# Properties predicted by machine learning for possibly hypothetical materials (not calculations)

| compound | symmetry | method | no(589 nm) |
|---|---|---|---|
| Cs3KCa2O8 | P-3m1 | ML-r2SCAN shifted to the HSE06 gap | 1.67 |
| RbAsO3 | R-3 | ML-r2SCAN+rVV10 shifted to the HSE06 gap | 1.78 |
| calcium telluride | I4/mmm, tetragonal | ML-r2SCAN+rVV10 shifted to the HSE06 gap | 2.75 |
| Fe2MnSe4 | I41/amd | ML-r2SCAN+U shifted to the HSE06 gap | 3.84 |
| Cd4Sb2O9 | P-3c1, trigonal | ML-r2SCAN shifted to the HSE06 gap | 2.09 |
| Al2HfS5 | I-4m2, tetragonal | ML-r2SCAN+rVV10 shifted to the HSE06 gap | 2.58 |
| RbKTeO3 | P-3 | ML-r2SCAN shifted to the HSE06 gap | 1.77 |
| Li2AcBSe4 | I-42m | ML-r2SCAN shifted to the HSE06 gap | 2.55 |
| Rb2UOH5 | I4mm, tetragonal | ML-r2SCAN+U shifted to the HSE06 gap | 1.81 |
| K3Bi2Cl6F3 | R-3m, rhombohedral | ML-r2SCAN+rVV10 shifted to the HSE06 gap | 1.84 |
| NaAc(BN2)2 | I422, tetragonal | ML-r2SCAN shifted to the HSE06 gap | 2.28 |
| CdCa2As2 | P-3m1 | ML-r2SCAN+rVV10 shifted to the HSE06 gap | 3.65 |
| CsNiTa3O9 | R3, rhombohedral | ML-r2SCAN+U shifted to the HSE06 gap | 2.10 |
| KLiHfO3 | P-6, hexagonal | ML-r2SCAN shifted to the HSE06 gap | 1.84 |
| trirutile Cr2TeO6 | - | ML-r2SCAN+U shifted to the HSE06 gap | 2.11 |
| Nb2Co2GaSb | I-42d, tetragonal | ML-r2SCAN shifted to the HSE06 gap | 6.30 |
| ScYO3 | P63/mmc, hexagonal | ML-r2SCAN shifted to the HSE06 gap | 1.96 |
| AlSiTe3 | P-31m | ML-r2SCAN+rVV10 shifted to the HSE06 gap | 4.09 |
| TlLiSeO4 | I-4, tetragonal | ML-r2SCAN shifted to the HSE06 gap | 1.81 |
| Mg2HgCa2S5 | I-4m2, tetragonal | ML-r2SCAN+rVV10 shifted to the HSE06 gap | 2.39 |
| CeCuO2 | R-3m, rhombohedral | ML-r2SCAN shifted to the HSE06 gap | 2.26 |
| ZnCaF6 | P-31c, trigonal | ML-r2SCAN shifted to the HSE06 gap | 2.10 |
| LaAuO2 | R-3m, rhombohedral | ML-r2SCAN shifted to the HSE06 gap | 2.27 |
| Cu2GaBiSe4 | I-42m, tetragonal | ML-r2SCAN shifted to the HSE06 gap | 3.75 |
| Cs2BeMo2O8 | R-3m, rhombohedral | ML-r2SCAN shifted to the HSE06 gap | 1.85 |
| Sr2SeTiO6 | P4/mmm, tetragonal | ML-r2SCAN+U shifted to the HSE06 gap | 2.52 |
| AcVRuO6 | P312, trigonal | ML-r2SCAN+U shifted to the HSE06 gap | 2.73 |
| Cs3RbMo2S8 | P-3m1, trigonal | ML-r2SCAN+rVV10 shifted to the HSE06 gap | 2.44 |
| K5SbPd2F16 | P-31m, trigonal | ML-r2SCAN shifted to the HSE06 gap | 1.56 |
| MnSnO3 | R-3 | ML-r2SCAN+rVV10 shifted to the HSE06 gap | 2.06 |
| Mg6N3H2Br | P-3m1, trigonal | ML-r2SCAN shifted to the HSE06 gap | 2.16 |
| Na3Sc3SeS8 | R-3m, rhombohedral | ML-r2SCAN shifted to the HSE06 gap | 3.15 |